Machine-learning estimates for known or invented materials:

compound & theory & segregation free energy at grain boundaries (ΔF_seg) [eV] \\
\hline
Ca in Ta at 700 K & ML-DFT (r2SCAN) & -1.2 \\
Ni(Mg) alloy at 500 K & ML-DFT (r2SCAN) & -0.6 \\
Cu(Br) alloy at 550 K & ML-DFT (r2SCAN) & -1.1 \\
Ni(In) alloy at 650 K & ML-DFT (r2SCAN) & -0.7 \\
Co(Mo) alloy at 500 K & ML-DFT (r2SCAN) & -0.3 \\
Ni(Zr) alloy at 650 K & ML-DFT (r2SCAN) & -1.1 \\
Al(In) alloy at 750 K & ML-DFT (r2SCAN) & -0.5 \\
Ni(Os) alloy at 500 K & ML-DFT (r2SCAN) & -0.2 \\
Zn in Pt at 800 K & ML-DFT (r2SCAN) & 0.0 \\
Co in Pd at 600 K & ML-DFT (r2SCAN) & -0.2 \\
Mo in Rh at 750 K & ML-DFT (r2SCAN) & -0.2 \\
Au(As) alloy at 900 K & ML-DFT (r2SCAN) & -0.4 \\
Au(Sn) alloy at 650 K & ML-DFT (r2SCAN) & -0.3 \\
Ni(Hf) alloy at 650 K & ML-DFT (r2SCAN) & -0.9 \\
Ni(K) alloy at 650 K & ML-DFT (r2SCAN) & -2.0 \\
Ta(Hf) alloy at 850 K & ML-DFT (r2SCAN) & -0.4 \\
Ag(La) alloy at 800 K & ML-DFT (r2SCAN) & -0.9 \\
Ta(V) alloy at 750 K & ML-DFT (r2SCAN) & -0.4 \\
Al(Nb) alloy at 400 K & ML-DFT (r2SCAN) & -0.4 \\
Ru(Tc) alloy at 500 K & ML-DFT (r2SCAN) & -0.1 \\
V in Ni at 650 K & ML-DFT (r2SCAN) & -0.2 \\
Al(W) alloy at 750 K & ML-DFT (r2SCAN) & -0.3 \\
Al(Ru) alloy at 850 K & ML-DFT (r2SCAN) & -0.5 \\
Mo(B) alloy at 700 K & ML-DFT (r2SCAN) & -2.9 \\